Properties predicted by machine learning for materials that may not exist.

| crystal | symmetry | functional | result |
|---|---|---|---|
| Mn5OF11 | P1 | ML-r2SCAN+U | Poisson ratio 0.202 |
| TlGaSe3 | Cc | ML-DFT (r2SCAN) | position of the strongest infrared absorption band 204 1/cm |